Estimates for ideal, clean interfaces

Task: estimate the ML-r²SCAN+rVV10 result for trigonal Pr2O2S (01-11) deposited on rhombohedral ScAlCO (01-12).
Answer: ideal work of separation (W_sep) 0.79 J/m²